Machine-learning estimates, not calculations

LuIr2(111)/NaRhO2(0001) interface
functional: ML-estimated r2SCAN+rVV10
remark: this method failed a lab check: work of separation
work of separation: 1.28 J/m^2

P4/mmm PdHg(111) on Im-3m Ir3Ge7(100)
functional: ML-estimated r2SCAN+rVV10
work of separation: 2.4 J/m^2

Nb4O5(201)/rhombohedral InSe(0001) interface
functional: ML-estimated r2SCAN+rVV10
remark: this method failed a lab check: work of separation
work of separation: 0.72 J/m^2

Pt(001) deposited on B-terminated rhenium diboride-structured ReB2(0001)
functional: ML-estimated r2SCAN+rVV10
remark: this method has passed no lab check, and failed one on pairs that react
work of separation: 3.56 J/m^2